Rough figures, taken from calculations and perturbed at random.

Here the metastable donor ionization energy (+/0) for a vacant In site paired with In-site Hf in bixbyite indium oxide (Ia-3) (remark: the host may rearrange around Hf_In–v_In(+1)) is given by approximate DFT-HSE06 as 0.73 eV.
Next is Sc in place of Ga or In at the interface of In0.25Ga0.75N on GaN(0001) (2.85×10¹⁴ per cm²) (remark: a nearly equal site gives another shift), where approximate DFT-HSE06 puts the change in the band offsets of In0.25Ga0.75N relative to GaN at about 0.15 eV.
Method: approximate DFT-HSE06; property: migration energy barrier E_m parallel to the (0 0 1) plane; structure: Li_{i} diffusion in indium gallium arsenide (InGaAs2) (P-4m2, ordered zinc-blende, singly positive); value: about 0.42 eV.
System: Al-site Y paired with Al-site Ga in wurtzite aluminum nitride; functional: approximate DFT-r2SCAN; lowest energy found at a separation of 4.37 Å relative to the nearest-neighbor pair (charge state 0): about -0.02 eV.
Property: upper bound for the barrier height of long-range 3-D migration; system: Pt_{i} diffusion in zirconia (P21/c, monoclinic, doubly positive); approximate DFT-r2SCAN value: about 3.88 eV.
For Bi in place of As or P at the interface of In0.5Ga0.5As on InP(001) (0.72×10¹⁴ per cm²), the E(solute at interface) − E(solute in bulk In0.5Ga0.5As) expected from approximate DFT-r2SCAN is about 0.03 eV.
With exchange and correlation described by approximate DFT-HSE06, the ΔE for impurity transfer (bulk Si → bulk Si0.5Ge0.5) for Si0.5Ge0.5 on (111) Si with Tl substitution for either Ge or Si at the interface (incorporated dose: 1.95x10^14 at/cm2) (remark: the alloy is an ordered stand-in) is -0.32 eV.
According to approximate DFT-r2SCAN, the E_m in the (0 0 1) plane (upper bound) for Sn migration by the vacancy mechanism in NiSi (Pnma, orthorhombic, on Ni's site, paired with a vacancy of Ni) equals about 2.73 eV.
Entry for Si0.5Ge0.5 contacted by amorphous Ti0.50(Si,Ge)0.50 (sample 2) with P in place of Ge at site 1 of plane 2 (neighboring atoms: 2 Ge, 2 Si): approximate r2SCAN (VASP, relaxed) change in electron barrier height (ΔΦ_B,n) = 0.0 eV.
At the approximate DFT-r2SCAN level, the segregation free energy at grain boundaries (ΔF_seg) for the B impurity in Ni at T = 500 K is about -1.70 eV.
[approximate DFT-HSE06] The pair binding energy for neutral pair from neutral constituents (energy cost of separating the pair) for Al-site Ti paired with O-site F in sapphire (alumina) is 3.05 eV.
This section concerns the Be-on-Ga substitutional defect at the interface of InAs on (001)-oriented GaSb (incorporated dose: 1.33x10^14 at/cm2), whose impurity energy on the Ga sublattice in the fourth atomic plane of GaSb, referenced to the principal interfacial site in approximate DFT-r2SCAN is 0.09 eV.
With the approximate DFT-HSE06 functional, the peak energy of the highest guest-atom jump for vacancy-mediated N diffusion on the O sublattice in magnesium oxide (Fm-3m, rock-salt, singly negative) works out to 5.33 eV.
Approximate r2SCAN+rVV10 with HSE06 band edges puts the hole injection barrier for R3m NiS(11-20) on Pnma BaCO3(001) (remark: this method failed a lab check: a barrier's change between two metals on one substrate) at about 1.45 eV.
Next is vacancy-mediated Zn diffusion on the B sublattice in boron nitride (F-43m, zinc-blende, net charge -4) (remark: The guest and the vacancy have formal charges of one sign, so they may repel, and be kept together only by the definition), where approximate DFT-HSE06 puts the peak energy of the highest guest-atom jump at 1.35 eV.
The E(-/2-) - E_VBM obtained with approximate DFT-HSE06 for a vacant O site paired with Hf-site Al in baddeleyite-type hafnium oxide is 5.3 eV.
The E_c(MoSeS) - E_c(WSeTe) that approximate r2SCAN+rVV10 with HSE06 band edges assigns to the MoSeS/WSeTe vdW heterojunction is -1.28 eV.
